Estimates, from a fitted model

Each compound, then its ML-estimated resistivity [μΩ cm]
PrCrAsO: 2311
Dy₂Mg₃Al₁₈: 28.2
CoSbPd [F-43m, #216]: 46.0
Ta₂Al₂C: 50
Zr₀.₉₉Ho₀.₀₁: 47.6
TiPS: 137
Pb₇Co₃: 76
CsNb₃Se₆: 313
Ni3Rh: 9.2
SiTeTi [P4/nmm, #129]: 61
Mn₁.₉₁Sb₂.₀₉: 104
Nb₂TlC: 39.7
Ta4SiRu: 120
RhOs0.08Ge: 145
Ca₃Rh₄Ge₄: 176
ZrAl₄Ni: 39.1
Si₃Nb₂: 68
LaPd₄Al: 31.1
TiRu0.95Co0.05Ge: 227
Na1.8Mo6Se5.9O0.1: 121
Lu(FeSi)₆: 122
Ir₂Gd₈Te: 237
Cs₀.₀₁₈Rb₁.₇₈₂Rh₆Se₆: 154
VNi: 27.3